Neural-network predictions for real and hypothetical materials (not first-principles results):

| crystal | space group | system | method | remark | result |
|---|---|---|---|---|---|
| TiC (100)–WSe2 monolayer interface | - | - | ML-r2SCAN+rVV10 | - | energy per unit area to separate the interface into unrelaxed slabs 0.43 J/m² |
| Bi | R-3m, No. 166 | dilute Ta impurity | ML-r2SCAN+rVV10 | - | enthalpy of solution from the pure element 3.18 eV |
| C26H42Cl4N4O | P1, No. 1 | - | ML-r2SCAN+rVV10 | - | enthalpy of formation -0.21 eV atom⁻¹ |
| Ba3ScU2O9 | Pc, No. 7 | - | ML-r2SCAN+U+rVV10 | - | enthalpy of formation -3.57 eV atom⁻¹ |
| CaAg (010) grown on Cu3VS4 (110) | - | - | ML-r2SCAN+rVV10 | this method failed a lab check | separation work 1.51 J/m² |
| Ti3MgZr2 | P21/m, No. 11 | neutral V_Mg, Mg-rich growth conditions | ML-r²SCAN | - | formation energy E_f 1.79 eV |
| Ru (0001) grown on InAs (110) | - | - | ML-r2SCAN+rVV10 | this method failed a lab check | separation work 2.39 J/m² |
| Gd4Zr3O12 (-124) surface | P-1, No. 2 | - | ML-r²SCAN | - | E_vac − E_VBM 6.04 eV |
| Rb2Mo2O5(SO3)2 | Pnma | - | ML-r²SCAN | - | predicted E_gap 1.91 eV |
| BaCu4Al8 | I4/mmm, No. 139 | Al/Cu site exchange, charge: 0 | ML-r²SCAN | - | close anti-site pair energy 0.34 eV |
| NaInBi4 | Pmmm | - | ML-r2SCAN+rVV10 | - | enthalpy of formation -0.05 eV atom⁻¹ |
| CuMoN2 | P63/mmc | neutral N vacancy, N-rich | ML-r²SCAN | - | formation energy E_f 1.44 eV |
| Ni2PdPtO6 | R3 | - | ML-r2SCAN+U | - | enthalpy of formation -0.86 eV atom⁻¹ |
| bilayer of BaPSe3 | - | - | ML-r2SCAN+rVV10 | this method failed a lab check | interfacial work of separation 0.252 J/m² |
| Ir2ZnCa (111) surface | Fm-3m, No. 225 | - | ML-r2SCAN+rVV10 | - | vacuum work function 2.94 eV |
| LiMn2O3 | P-1, No. 2 | neutral V_O, O-rich growth conditions | ML-r²SCAN | - | formation energy E_f 3.93 eV |
| Zr3In/c-BN (110) | - | - | ML-r2SCAN with HSE06 band edges | this method failed a lab check | φBn 3.24 eV |
| BeSiN2 | Pna21, No. 33 | Fe_Be | ML-HSE06 | further charges may be stable | charge-state transition level (-/0) referenced to the VBM 4.87 eV |
| amorphous Si85Ba15 oxynitride with 53% N | - | - | ML-r2SCAN with HSE06's shift | a learned potential made the glass; this method failed a lab check | predicted band gap energy by the Tauc method 4.80 eV |
| Ca3Pd8Bi (10-17) surface | R3m, No. 160 | - | an ML model of the study of adsorption in HSE06 (starting from r2SCAN+rVV10's structures) | - | ΔE_ads(CO) at the HSE06 level -1.88 eV |
| AlGa3BAu3 | P2/m, No. 10 | - | ML-r²SCAN | without LO-TO splitting | top zone-centre optical mode 692 cm⁻¹ |
| YMgAuO3 | C2/m, No. 12 | - | ML-r²SCAN | - | directionally averaged lattice thermal conductivity κl at 300 K for a monoisotopic composition (Peierls–Boltzmann equation, r2SCAN) 7.1 W/(m·K) |
| Y2CuAl3 | R-3m | - | ML-r²SCAN | - | ρ(300 K) 22.8 μΩ-cm |
| Al (111)/trigonal boria-type B2O3 (01−11) stack | - | - | ML-r2SCAN+rVV10 | this method failed a lab check | ideal work of separation (W_sep) 0.21 J/m² |